Pb(111) on Ta-terminated tungsten carbide-type TaN(10−12) was studied in ML-r2SCAN+rVV10 (remark: this method failed a lab check), where its work of separation equals 2.36 J/m².